| crystal | space group | system | theory | remark | result |
|---|---|---|---|---|---|
| melt-quenched amorphous Fe₀.₇₁Nb₀.₀₉Si₀.₁₁B₀.₀₉ | - | - | ML-r²SCAN | a learned potential made the glass | formation energy -0.01 eV/atom |
| P4₁2₁2 SiO₂(101) on top of P6₃/mmc Cd(0001) | - | - | ML-r²SCAN+rVV10 | this method failed a lab check | work of separation 1.48 J/m² |
| K2SnBi | Pbcm | - | ML-r²SCAN | - | mean linear thermal expansion at 300 K 27.9 ppm/K |
| monoclinic Ni1 Pd3 Se1 | P2, no. 3 | - | ML-r²SCAN | - | bulk modulus 138 GPa |
| P2₁/c XeF₃(10-1)/C2/c GdNbO₄(22-1) heterostructure | - | - | ML-r²SCAN+rVV10 with HSE06 band edges | 4f levels left out | valence offset (film less substrate) -0.60 eV |
| monoclinic Al7 F11 O5 | C2, no. 5 | neutral Al vacancy, Al-rich | ML-r²SCAN | - | formation energy 14.03 eV |
| hexagonal B12 La1 Sr2 V3 | P6/mmm, no. 191 | - | ML-r²SCAN | - | resistivity at 300 K 25.0 μΩ cm |
| triclinic Br12 Li2 Np1 Pa1 Rb2 | P-1, no. 2 | - | ML-r²SCAN+rVV10 | - | shear modulus 6.2 GPa |
| monoclinic As1 Sc3 Te2(10-1) surface | C2/m, no. 12 | - | ML-GGA-PBEsol | - | work function 3.49 eV |
| monoclinic In1 N3 W1 | C2, no. 5 | - | ML-r²SCAN | - | hole mass 1.43 m_e |
| I4/mmm Ba₂HfS₄(110)/Pca2₁ ZrO₂(110) heterostructure | - | - | ML-r²SCAN+rVV10 with HSE06 band edges | - | valence offset (film less substrate) 2.06 eV |
| glassy Al₀.₅Nb₀.₄₄Hf₀.₀₆O₁.₉₇ | - | - | ML-r²SCAN | a learned potential made the glass | static dielectric constant 14.7 |
| ZrSiTe/monolayer MoSSe (S side down) contact | - | - | ML-r²SCAN+rVV10 with HSE06 band edges | this method failed a lab check | electron barrier 0.63 eV |
| WB₂–AlN(10-10) interface | - | - | ML-r²SCAN | - | interface energy 2.42 J/m² |
| hexagonal Al2 C2 Mg1(10-10) surface | P6₃mc, no. 186 | from the bulk band edges | ML-r²SCAN | - | ionization potential 3.69 eV |
| Sr3GeO3 | R-3 | (10-11) surface | ML-r²SCAN | - | surface energy 0.69 J/m2 |
| OsB₂(210)/Ti(0001) interface | - | - | ML-r²SCAN+rVV10 | this method failed a lab check | work of separation 5.23 J/m² |
| Li2Zr7Zn8GaNi4 | Im-3m | - | ML-r²SCAN | - | plasma frequency 2.33 eV |
| monoclinic Cr2 Ga1 O8 Rb1 | C2/m, no. 12 | Mg atom occupying a Ga lattice site | ML-r²SCAN with HSE06 band edges | further charges may be stable | transition level above valence band (0/-1) 1.07 eV |
| orthorhombic Al3 O2 Sr5 | Ima2, no. 46 | - | ML-r²SCAN | - | resistivity at 300 K 88 μΩ cm |
| InAl4As5 | I-4 | (120) surface | ML-r²SCAN+rVV10 | - | ionization potential 5.54 eV |
| glassy Ga₀.₂₅Ge₀.₂₂Si₀.₁₂Te₀.₂₁Se₀.₂ | - | - | ML-r²SCAN+D3 | a learned potential made the glass | formation energy -0.19 eV/atom |
| rhombohedral As1 Cl1 Te1 | R3m, no. 160 | - | ML-HSE06+D3 | without LO-TO splitting | highest zone-center phonon 259 cm-1 |
| cubic W | Pm-3n, no. 223 | Pt at infinite dilution | ML-r²SCAN | - | heat of solution from its element -0.06 eV |
| trigonal F12 In1 Li1 Sn1 Tl2 | P312, no. 149 | - | ML-HSE | - | predicted band gap 3.53 eV |
| monoclinic Cr1 Li1 Mo1 S4 | Cm, no. 8 | - | ML-r²SCAN | - | electron effective mass 2.06 m_e |
| orthorhombic La1 Te3 Y1 | Pnma, no. 62 | - | ML-HSE | - | static dielectric constant 19.4 |
| rhombohedral Ca1 Cu20 Mg3 Pt12(01-15) surface | R-3, no. 148 | - | an ML model of the study of adsorption in HSE06+D4 (starting from r²SCAN's structures) | - | adsorption energy of NH3 by HSE06+D4 -1.26 eV |
| Pm-3m CuAu₃(111) on top of P6₃/mmc Zr₂N₂S(0001) | - | - | ML-r²SCAN+rVV10 | this method failed a lab check | work of separation 1.14 J/m² |
| Pd(001) on Ca-ended CaZrO3(010) (orthorhombic perovskite structure) | - | - | ML-r²SCAN+rVV10 with HSE06 band edges | - | electron barrier 2.65 eV |
| MgPt2AuO6 | Cmmm | (110) surface | ML-r²SCAN | - | surface energy 1.27 J/m2 |
| rhombohedral Ca2 O6 Pb1 Pd1 | R3, no. 146 | - | ML-r²SCAN | - | electronic permittivity by r2SCAN 6.47 |